HgI2(001) on a hexagonal C(0001) substrate was studied in ML-r²SCAN+rVV10, where its shortest interatomic distance across the interface equals 3.62 Å.